compound	method	result
P-4m2 Ga2AsP(100) [zincblende (110)] on I4/mcm BaTe2(112)	ML-r2SCAN+rVV10 with HSE06 band edges	VBM of Ga2AsP relative to BaTe2 -0.28 eV
Ibam Na3AgO2 (112) on R3m MoS2 (0001)	ML-r2SCAN+rVV10 with HSE06 band edges	VBM of Na3AgO2 relative to MoS2 0.59 eV
C2/m Ga4GeO8 (20-1) on F-43m CdS (110)	ML-r2SCAN+rVV10 with HSE06 band edges	VBM of Ga4GeO8 relative to CdS -2.44 eV
R-3c AlF3 (01-12) on P-62m SrP (10-10)	ML-r2SCAN+rVV10 with HSE06 band edges	VBM of AlF3 relative to SrP -7.00 eV
Pmc21 AlGaN2 (010) [wurtzite (10-10)] on Fm-3m LiF (100)	ML-r2SCAN+rVV10 with HSE06 band edges	VBM of AlGaN2 relative to LiF 4.04 eV
R-3m TlSbTe2 (0001) on Pbam Pb3O4 (110)	ML-r2SCAN+rVV10 with HSE06 band edges	VBM of TlSbTe2 relative to Pb3O4 1.67 eV
I-42m Ag2ZnSnS4 (103) on Fm-3m CeO2 (110)	ML-r2SCAN+rVV10 with HSE06 band edges	VBM of Ag2ZnSnS4 relative to CeO2 1.84 eV
Immm RbO (011) on F-43m AlAs (100)	ML-r2SCAN+rVV10 with HSE06 band edges	VBM of RbO relative to AlAs 0.75 eV
F-43m ZnSe(100) on F-43m InP(110)	ML-r2SCAN+rVV10 with HSE06 band edges	VBM of ZnSe relative to InP -0.35 eV
Fm-3m CoO (100) on P-62m CaAgP (10-10)	ML-r2SCAN+rVV10 with HSE06 band edges	VBM of CoO relative to CaAgP -1.90 eV
P-3m1 SnSe2 (0001) on P63mc CdS (10-10)	ML-r2SCAN+rVV10 with HSE06 band edges	VBM of SnSe2 relative to CdS -0.18 eV
C2/c BiVO4 (010) on Pn-3m Ag2O (100)	ML-r2SCAN+rVV10 with HSE06 band edges	VBM of BiVO4 relative to Ag2O -1.16 eV